- Zn9Co4Ga3 (space group P4/mmm): ML-DFT (r2SCAN) energy of formation -0.03 eV per atom
- Cu₉Pd₁₀Au₅ (space group P6̄2m, no. 189): ML-DFT (r2SCAN) energy of formation -0.09 eV per atom
- CoNi₃Pt₄ (space group I4/mmm, no. 139): ML-DFT (r2SCAN) energy of formation -0.13 eV per atom
- Mn₂TiO₄ (space group Fd3̄m, no. 227): ML-hybrid DFT (HSE06) energy of formation -2.55 eV per atom
- Ba₄SiSn₃Ge₃Pt (space group P3̄m1, no. 164): ML-r2SCAN+rVV10 energy of formation -0.68 eV per atom
- NiSn4PdS4 (space group R3m): ML-r2SCAN+rVV10 energy of formation -0.41 eV per atom
- Ba₃CaCuSi₆O₁₇ (space group Ama2, no. 40): ML-DFT (r2SCAN) energy of formation -3.06 eV per atom
- CdSi3Hg2Se9 (space group C2221): ML-DFT (r2SCAN) energy of formation -0.46 eV per atom
- Ba₃AlSb₂Hf₉ (space group P3̄m1, no. 164): ML-DFT (r2SCAN) energy of formation -0.23 eV per atom
- NbBr4 (space group P-3m1): ML-r2SCAN+rVV10 energy of formation -1.03 eV per atom
- ScVRh₂ (space group P4/mmm, no. 123): ML-DFT (r2SCAN) energy of formation -0.66 eV per atom
- Hg₂MgTe₃ (space group Imm2, no. 44): ML-DFT (r2SCAN) energy of formation -0.48 eV per atom